Machine-learning estimates, not calculations

With ML-hybrid DFT (HSE06), we obtain for Zn on Si's site next to a vacancy of Si in zinc-blende SiGe (F-43m) (an ordered alloy) (remark: shallow levels aren't counted) a (+/0) CTL above the VBM of 0.02 eV. Calculations on the Nᵢ–P_O center in HfZrO₄ (Pc, No. 7) (alloy with ordered site occupancy) with estimated hybrid DFT (HSE06) (remark: shallow levels aren't counted) yield a (8+/6+) CTL above the VBM of 0.83 eV. With ML-hybrid DFT (HSE06), we obtain for the N_O–Fe_In center in bixbyite In₂O₃ (Ia-3, No. 206) (remark: shallow levels aren't counted) a (2+/+) CTL above the VBM of 1.93 eV. With ML-hybrid DFT (HSE06), we obtain for As on O's site next to Y on Al's site in α-Al2O3 (R-3c) (remark: shallow levels aren't counted) a (5+/4+) CTL above the VBM of 0.58 eV. With surrogate hybrid DFT (HSE06), we obtain for the Cᵢ–S_N center in wurtzite AlN (P6₃mc, No. 186) (remark: shallow levels aren't counted) a (3+/2+) CTL above the VBM of 1.19 eV. With ML-hybrid DFT (HSE06), we obtain for the Beᵢ–Na_Be center in wurtzite BeO (remark: shallow levels aren't counted) a (+/−) CTL above the VBM of 7.33 eV. Calculations on the Siᵢ–Ge_Si center in 4H-SiC with estimated hybrid DFT (HSE06) (remark: shallow levels aren't counted) yield a (−/2−) CTL above the VBM of 3.1 eV. With surrogate hybrid DFT (HSE06), we obtain for a defect pair of an iron substitutional on cerium and a copper substitutional on cerium in ceria (CeO2) (remark: shallow levels aren't counted) a (2+/+) CTL above the VBM of 0.49 eV.